Estimates from a network trained on simulations (not first-principles results):

formula & space group & functional & ε$_{inf}$ \\
\hline
Bi$_{2}$Te$_{2}$Se & P2$_{1}$/m & ML-r2SCAN and r2SCAN+rVV10 & 24.7 \\